Surrogate-model predictions

Formula; Space group; Case; Functional; Remark; Depth of the 0/-1 level below the CBM [eV]
4H-SiC; P63mc; F substituting for C directly beside Te on the Si sublattice; ML-estimated HSE06; shallow levels aren't counted; 0.24